At the ML-r²SCAN level, TaNi7Pt4 (P-1) shows a plasma frequency of 3.40 eV.
According to ML-r²SCAN, Dy2Ti2Al2Ni3Ge5 (C2/c) has a plasma frequency of 1.88 eV.
According to ML-r²SCAN, the tungsten chromium boride WCr<sub>3</sub>B<sub>2</sub> (Fmm2, orthorhombic) has a plasma frequency of 3.27 eV.
At the ML-r²SCAN level, ZrZn intermetallic (Pnma, orthorhombic) shows a plasma frequency of 2.76 eV.
At the ML-r2SCAN+rVV10 level, Sn2PO4 (Pmmn) shows a plasma frequency of 3.54 eV.
At the ML-r²SCAN level, MgAu<sub>7</sub>Ga<sub>2</sub>Sn<sub>2</sub> intermetallic (Cmmm, orthorhombic) shows a plasma frequency of 6.21 eV.
At the ML-r²SCAN level, CaPtSn<sub>4</sub> intermetallic (Imm2, orthorhombic) shows a plasma frequency of 4.43 eV.
At the ML-r²SCAN level, the scandium palladium arsenide Sc<sub>2</sub>Pd<sub>8</sub>As (P4/mmm, tetragonal) shows a plasma frequency of 3.25 eV.
According to ML-r²SCAN, Y<sub>20</sub>Al<sub>5</sub>Pd<sub>2</sub>Rh<sub>3</sub> intermetallic (P2<sub>1</sub>/m, monoclinic) has a plasma frequency of 1.37 eV.
According to ML-r2SCAN+rVV10, Ag<sub>3</sub>As (trisilver arsenide) (Pmmn, orthorhombic) has a plasma frequency of 3.00 eV.
At the ML-r²SCAN level, CaMg<sub>2</sub>PtAu intermetallic (I4mm, tetragonal) shows a plasma frequency of 5.48 eV.
According to ML-r²SCAN, TiNb<sub>14</sub>In intermetallic (Pmma, orthorhombic) has a plasma frequency of 4.24 eV.
At the ML-r²SCAN level, MoRhMn<sub>5</sub> intermetallic (P4/nnc, tetragonal) shows a plasma frequency of 3.24 eV.
At the ML-r²SCAN level, Mg<sub>3</sub>Fe<sub>3</sub>Ni<sub>5</sub>Sb<sub>2</sub>P<sub>8</sub> (I-4m2, tetragonal) shows a plasma frequency of 2.47 eV.
According to ML-r²SCAN, the potassium manganese telluride KMnTe<sub>2</sub> (I-42d, tetragonal) has a plasma frequency of 2.00 eV.
According to ML-r²SCAN, CrRh<sub>6</sub>Zn<sub>5</sub> intermetallic (Cmmm, orthorhombic) has a plasma frequency of 3.71 eV.
According to ML-r²SCAN, Mg<sub>10</sub>Si<sub>8</sub>AgRu<sub>10</sub>Rh<sub>2</sub> (P4/nmm, tetragonal) has a plasma frequency of 3.49 eV.
According to ML-r²SCAN, FeRu<sub>4</sub>Sc<sub>5</sub> intermetallic (P4/mmm, tetragonal) has a plasma frequency of 5.14 eV.
According to ML-r²SCAN, Fe10BeZn (P4/mmm) has a plasma frequency of 5.01 eV.
At the ML-r²SCAN level, V<sub>6</sub>CoLu intermetallic (Pm-3, cubic) shows a plasma frequency of 2.60 eV.
According to ML-r²SCAN, Mg6V4Ga5Ir10 (Cmc21) has a plasma frequency of 1.73 eV.
At the ML-r2SCAN+rVV10 level, Ag4Ge2Te5 (R-3m) shows a plasma frequency of 2.71 eV.
According to ML-r²SCAN, Y3CoC4 (P-1) has a plasma frequency of 1.72 eV.
At the ML-r²SCAN level, YPd7Au4 (P4/mmm) shows a plasma frequency of 4.26 eV.
At the ML-r²SCAN level, the indium tin oxide InSnO<sub>2</sub> (I4mm, tetragonal) shows a plasma frequency of 4.05 eV.
According to ML-r²SCAN, Nd<sub>2</sub>AlCuNi<sub>3</sub>Rh<sub>2</sub> (P-6, hexagonal) has a plasma frequency of 2.86 eV.
At the ML-r²SCAN level, Ti<sub>4</sub>MoPd intermetallic (P4/mmm, tetragonal) shows a plasma frequency of 3.96 eV.
According to ML-r²SCAN, the titanium thallium silver sulfide Ti<sub>4</sub>Tl<sub>3</sub>Ag<sub>9</sub>S<sub>16</sub> (P-4, tetragonal) has a plasma frequency of 0.74 eV.
According to ML-r²SCAN, Zr2HfAs2Ag3 (Amm2) has a plasma frequency of 2.98 eV.
According to ML-r²SCAN, Y<sub>2</sub>HfAu<sub>3</sub> intermetallic (P-3m1, trigonal) has a plasma frequency of 3.74 eV.
At the ML-r²SCAN level, LaCu<sub>4</sub>Zn intermetallic (F-43m, cubic) shows a plasma frequency of 4.20 eV.
According to ML-r²SCAN, Ti₈Nb₂CoCuIr (P3m1, trigonal) has a plasma frequency of 2.14 eV.